However they are worded, all statements below give machine-learned estimates of the named method's results, not calculations or measurements. Some random noise has been added.

Density functional theory with ML-estimated r2SCAN puts the relaxed work of separation (impurity left on the energetically preferred surface) for rutile-type GeO2(101) covered first with 11.9 atoms/nm² of Al and then with Pt(111) (remark: not checked against measurements) at about 3.2 J/m2.
In this work, the relaxed separation work for Sn(100)/rock salt-type VC(110) with H at an areal density of 11.0 nm^-2 between film and substrate (remark: this method has passed no lab check, and failed one on pairs that react) at the ML-estimated r2SCAN+rVV10 level is 0.8 J/m2.
For reference, the ML-estimated r2SCAN film-substrate work of separation (including relaxation, with the impurity remaining on the surface where it is more stable) for the interface between Au(111) and lithium niobate-type LiTaO3(10-10) containing 0.20 ML of B (remark: not checked against measurements) is about 0.40 J/m2.
Within ML-estimated r2SCAN, the relaxed separation work (lower of the values for leaving the impurity on the film or on the substrate) for Ag(001) bonded to Ga2O3(100) (β-gallia structure) with Zr at an areal density of 7.1 nm^-2 in between (remark: not checked against measurements) comes to 1.2 J/m2.
Density functional theory with ML-estimated r2SCAN puts the relaxed work of separation (cost per unit area of detaching the film, with the impurity on the more favourable face) for the Na(110)/rhombohedral perovskite-type LaAlO3(10-10) boundary decorated with a sheet density of 1.1e15 Zr atoms per cm² (remark: not checked against measurements) at 1.3 J/m2.
Using ML-estimated r2SCAN, we find that the work of separation (relaxed, with the impurity staying on whichever surface gives the lower energy) for an interface holding 6.6 atoms of P per square nanometre between Sn(100) and ZnWO4(010) (wolframite structure) (remark: not checked against measurements) is 0.1 J/m2.
With the ML-estimated r2SCAN+rVV10 functional, the film-substrate work of separation (including relaxation, with the impurity remaining on the surface where it is more stable) for the Pt(111)/rock salt-type VN(001) interface with F at a dose of 3.3e14 cm^-2 (remark: this method has passed no lab check, and failed one on pairs that react) works out to about 0.7 J/m2.
Entry for Pd(111) on Ta2C(01-12) (anti-CdI2 structure) with 1/3 ML of P trapped beneath the film (remark: this method has passed no lab check, and failed one on pairs that react): ML-estimated r2SCAN+rVV10 relaxed separation work (lower of the values for leaving the impurity on the film or on the substrate) = about 3.6 J/m2.
For Co(0001) on rock salt-type TiN(110) with 3.2 atoms of P per square nanometre where the two meet (remark: this method has passed no lab check, and failed one on pairs that react), the relaxed work of separation (impurity left on the energetically preferred surface) at the ML-estimated r2SCAN+rVV10 level of theory is 2.6 J/m2.
Question: For the Sb(0001)/TaSi2(10-11) (C40 structure) junction incorporating 4.1 H atoms per square nanometre (remark: this method has passed no lab check, and failed one on pairs that react), what is the relaxed work of separation (impurity left on the energetically preferred surface) in ML-estimated r2SCAN+rVV10? Answer: about 0.8 J/m2.
Going by ML-estimated r2SCAN, the relaxed separation energy per unit area for Ca(001) on B-ended ZrB2(0001) (aluminium diboride structure) with H impurities at 6.7e14 cm⁻² where the two meet (remark: not checked against measurements) should be 2.3 J/m².
